Surrogate-model predictions

According to surrogate HSE06 hybrid DFT, a complex of carbon at an interstitial site and lithium at an interstitial site in cubic yttria [Ia-3, cubic] has an E<sub>bind</sub> (energy cost of separating the pair) for C<sub>i</sub> (q = -1) + Li<sub>i</sub> (q = +1) → (C<sub>i</sub>-Li<sub>i</sub>) (q = 0) of 0.65 eV.
At the ML-predicted HSE06 hybrid DFT level, a complex of a lithium-for-aluminum substitution and a tin-for-aluminum substitution in 2H-aluminum nitride shows an E<sub>bind</sub> (energy cost of separating the pair) for Li<sub>Al</sub> (q = -2) + Sn<sub>Al</sub> (q = +1) → (Li<sub>Al</sub>-Sn<sub>Al</sub>) (q = -1) of 1.21 eV.
According to ML-estimated HSE06 hybrid DFT, a complex of a sulfur-for-oxygen substitution and cobalt at an interstitial site in monoclinic hafnia [P2<sub>1</sub>/c, monoclinic] has an E<sub>bind</sub> (energy cost of separating the pair) for S<sub>O</sub> (q = +4) + Co<sub>i</sub> (q = +2) → (S<sub>O</sub>-Co<sub>i</sub>) (q = +6) of -1.38 eV.
According to surrogate HSE06 hybrid DFT, a complex of a carbon-for-tellurium substitution and a germanium-for-zinc substitution in zinc telluride [F-43m, cubic] has an E<sub>bind</sub> (energy cost of separating the pair) for neutral pair from neutral constituents of 2.76 eV.
According to surrogate HSE06 hybrid DFT, a complex of a titanium-for-silicon substitution and copper at an interstitial site in 4H-silicon carbide [P6<sub>3</sub>mc, hexagonal] has an E<sub>bind</sub> (energy cost of separating the pair) for Ti<sub>Si</sub> (q = 0) + Cu<sub>i</sub> (q = -1) → (Ti<sub>Si</sub>-Cu<sub>i</sub>) (q = -1) of 0.88 eV.
At the surrogate HSE06 hybrid DFT level, a complex of a carbon-for-nitrogen substitution and a phosphorus-for-boron substitution in h-boron nitride [P6<sub>3</sub>/mmc, hexagonal] shows an E<sub>bind</sub> (energy cost of separating the pair) for C<sub>N</sub> (q = -1) + P<sub>B</sub> (q = +2) → (C<sub>N</sub>-P<sub>B</sub>) (q = +1) of 3.62 eV.
At the estimated HSE06 hybrid DFT level, a complex of a molybdenum-for-indium substitution and an oxygen vacancy defect in bixbyite indium(III) oxide shows an E<sub>bind</sub> (energy cost of separating the pair) for Mo<sub>In</sub> (q = +1) + Vac<sub>O</sub> (q = +1) + e⁻ → (Mo<sub>In</sub>-Vac<sub>O</sub>) (q = +1) of 0.37 eV.
According to ML-estimated HSE06 hybrid DFT, a complex of a potassium-for-aluminum substitution and a niobium-for-aluminum substitution in θ-aluminum oxide has an E<sub>bind</sub> (energy cost of separating the pair) for K<sub>Al</sub> (q = -2) + Nb<sub>Al</sub> (q = 0) → (K<sub>Al</sub>-Nb<sub>Al</sub>) (q = -2) of 0.27 eV.
According to ML-HSE06 hybrid DFT, a complex of a sulfur-for-oxygen substitution and a strontium-for-silicon substitution in disilicon dinitride oxide [Cmc2<sub>1</sub>, orthorhombic] (remark: shallow levels aren't counted) has a (0/-) charge transition level above the VBM of 2.57 eV.
At the ML-estimated HSE06 hybrid DFT level, a complex of an indium-for-strontium substitution and a lithium-for-strontium substitution in tetragonal STO (remark: shallow levels aren't counted) shows a (+/0) charge transition level above the VBM of 0.32 eV.
According to surrogate HSE06 hybrid DFT, a complex of a carbon-for-oxygen substitution and a lutetium-for-zirconium substitution in monoclinic zirconium dioxide [P2<sub>1</sub>/c, monoclinic] has an E<sub>bind</sub> (energy cost of separating the pair) for neutral pair from neutral constituents of 2.93 eV.
According to estimated HSE06 hybrid DFT, a complex of copper at an interstitial site and copper at an interstitial site in α-quartz silicon dioxide has an E<sub>bind</sub> (energy cost of separating the pair) for neutral pair from neutral constituents of 3.8 eV.
According to ML-HSE06 hybrid DFT, a complex of a silver-for-gallium substitution and an indium-for-gallium substitution in gallium antimonide-I has an E<sub>bind</sub> (energy cost of separating the pair) for Ag<sub>Ga</sub> (q = 0) + In<sub>Ga</sub> (q = 0) → (Ag<sub>Ga</sub>-In<sub>Ga</sub>) (q = 0) of 0.03 eV.
At the ML-estimated r2SCAN meta-GGA level, the calcium–vacancy pair moving on the germanium sublattice in germanium [Fd-3m, cubic] (diamond-cubic, -4 charge state) shows a migration barrier of 2.03 eV.
According to ML-r2SCAN meta-GGA, Ge<sub>i</sub> diffusion in titania [I4<sub>1</sub>/amd, tetragonal] (anatase, +2 charge state) has a migration barrier of 1.17 eV.
At the ML-estimated HSE06 hybrid DFT level, a complex of a lutetium-for-silicon substitution and a tellurium-for-oxygen substitution in zircon-type hafnium orthosilicate shows an E<sub>bind</sub> (energy cost of separating the pair) for Lu<sub>Si</sub> (q = -1) + Te<sub>O</sub> (q = +1) → (Lu<sub>Si</sub>-Te<sub>O</sub>) (q = 0) of 1.53 eV.